{"compound": "ordered Cs0.5Rb1.5SeHI", "space_group": "R3m", "method": "ML-r²SCAN+rVV10", "ΔEf [eV per atom]": -1.2}
{"compound": "Zr5Be3Zn", "space_group": "P4/nmm", "method": "ML-r2SCAN meta-GGA", "ΔEf [eV per atom]": -0.2}
{"compound": "Y2Ru5Ga", "space_group": "I4mm", "method": "ML-r2SCAN meta-GGA", "ΔEf [eV per atom]": -0.2}
{"compound": "Ti2Fe9Cu", "space_group": "P4/mmm", "method": "ML-r2SCAN meta-GGA", "ΔEf [eV per atom]": 0.0}
{"compound": "ScGaTe2S", "space_group": "C2/m", "method": "ML-r²SCAN+rVV10", "ΔEf [eV per atom]": -1.1}
{"compound": "K4PaU3O12", "space_group": "Im-3m", "method": "ML-r²SCAN+U", "ΔEf [eV per atom]": -3.2}
{"compound": "Co2Al2Si", "space_group": "P-3m1", "method": "ML-r2SCAN meta-GGA", "ΔEf [eV per atom]": -0.4}
{"compound": "C12H22AlY4O6", "space_group": "P-1", "method": "ML-r²SCAN+rVV10", "ΔEf [eV per atom]": -0.9}